Estimates from a network trained on simulations for possibly hypothetical materials.

amorphous Ge40Se33P27 / ML-r2SCAN with HSE06's shift (remark: a learned potential made the glass; this method failed a lab check) / predicted Tauc optical gap 0.8 eV
Ca3ClH5 (Cmcm), H antisite on the Cl site (HCl) / ML-r2SCAN+rVV10 with HSE06 band edges (remark: further charges may be stable) / acceptor ionization energy (0/-) 2.1 eV
Sb(CH3)(N3)2 (P-1) / ML-r2SCAN+rVV10 / average electron effective mass 2.6 m_e
SrO(100) (Fm-3m) covered by Ti5Si4(001) (P4_12_12) / ML-r2SCAN+rVV10 with HSE06 band edges (remark: this method failed a lab check) / n-type Schottky barrier 0.9 eV
InMg8Pd2 (C2/m) / ML-r²SCAN / shear elastic modulus 25 GPa
Sm3BeCrFeAsS8 (P21/m), Sm migration by the interstitial mechanism, charge: 2, path: the easiest / ML-r2SCAN+rVV10 on a learned potential's paths / migration energy ΔE_m 1.4 eV
LiMn4O12V3 (Pnma) / ML-r2SCAN+U / bulk modulus B 96 GPa
GeO4Se (Pnma) / ML-r2SCAN+U and HSE06 / high-frequency dielectric constant 3.5
N4WZn3 (P2_1) / ML-r²SCAN / static ε_r 12
Cs5PtRbTe2 (Amm2), (001) facet / ML-r2SCAN+rVV10 / valence band maximum below the vacuum level 2.5 eV
CuDy3Sn4 (P-6) / ML-r²SCAN / electrical resistivity at 300 K 36 μΩ·cm
BeS2 (Pa-3) / ML-HSE / high-frequency dielectric constant 6.9
non-crystalline As35Se13Si13Te39 / ML-r2SCAN+rVV10 (remark: a learned potential made the glass) / Young's modulus (Y) 18 GPa
Be3S8Sr3Ti (R-3m), 300 K / ML-r2SCAN+rVV10 / κ_L (isotopically pure) 2.6 W m⁻¹ K⁻¹
Dy2O5Zr (Pnma) / ML-r2SCAN+rVV10 / static ε_r 18
Mg3Ir4Rh2Se12 (P21) / ML-TASK / predicted band-gap energy 0.9 eV